In place of calculations or measurements, all entries below give a machine-learned model's estimate of what the named method would yield. Some random noise has been added.

For B at an interstitial site as a nearest neighbour of Y on a host lattice site in Ge, the ML-HSE06 complex binding energy (sum of the two neutral formation energies minus that of the neutral pair) is 3.4 eV.
ML-HSE06 predicts the pair binding energy for SiGe, ordered as zinc blende (the real alloy is random) containing interstitial H and one Pd atom in an interstitial position as nearest neighbours (remark: all defects neutral) to be about 1.6 eV.
If ML-HSE06 is used for a substitutional As atom directly beside Se at a site normally held by Ge in germanium, the resulting defect binding energy (pair and separate parts all uncharged, positive means bound) is about 0.9 eV.
The ML-HSE06 binding energy (drop in energy from two distant neutral defects to one neutral pair) for the 1NN complex of Ag substituting for Ge with an extra Mn atom between lattice sites in Ge (Fd-3m) is 1.3 eV.
Question: For the defect in germanium made by adding Au at an interstitial site to a vacancy whose nearest neighbours include four P, what is the sequential binding energy (energy with which the preformed neutral cluster holds one further neutral interstitial) in ML-HSE06? Answer: about 3.8 eV.
For the F_Ge substitutional defect as a nearest neighbour of substitutional C on the Ge site in SiGe, ordered as zinc blende (the real alloy is random), the neutral complex binding energy expected from ML-HSE06 is 1.29 eV.
If ML-HSE06 is used for interstitial Nb directly beside an interstitial Nb atom in Ge (remark: all defects neutral), the resulting pairwise binding energy is 2.0 eV.
System: Ge containing a single Co interstitial and Sn substituting for Ge as nearest neighbours; functional: ML-HSE06; neutral-pair binding energy (positive when the pair is more stable than its separate neutral parts): 0.11 eV.
With the ML-HSE06 functional, the binding energy (cost of moving the two defects far apart, all species neutral) for a substitutional Fe atom as a nearest neighbour of a substitutional As atom in silicon works out to about 1.68 eV.
For SiGe, ordered as zinc blende (the real alloy is random) with the Mg-on-Ge substitution sitting right next to substitutional Zr on the Si site, we find the ML-HSE06 binding energy (neutral pair relative to its separate neutral parts, positive if bound) to be 2.2 eV.
ML-HSE06 | one B atom in an interstitial position added to the P3V cluster in germanium | capture energy (drop in energy on adding one neutral interstitial to the neutral cluster) | 3.64 eV
If you need the defect-defect binding energy for a single Hf interstitial in the first coordination shell of vanadium occupying one Si site in SiGe, ordered as zinc blende (the real alloy is random) (remark: all defects neutral), ML-HSE06 gives about 1.8 eV.
Entry for Y occupying one Si site and substitutional Cr in adjacent positions in the silicon lattice: ML-HSE06 neutral-pair binding energy = 2.4 eV.
The ML-HSE06 prediction for the pair binding energy (energy of the isolated neutral defects minus that of the neutral pair) of germanium with one Y atom in place of a host Ge atom sitting right next to interstitial Cl is 2.4 eV.
For reference, the ML-HSE06 binding energy (energy released when two neutral defects form a neutral pair) for the nearest-neighbour pair of a substitutional vanadium atom and Nb occupying one Si site in silicon is 2.1 eV.
The short answer is that the ML-HSE06 pair dissociation energy (energy needed to split the neutral pair into isolated neutral defects) for the nearest-neighbour configuration of C substituting for Ge and Zr on a host lattice site in germanium is about 1.6 eV.
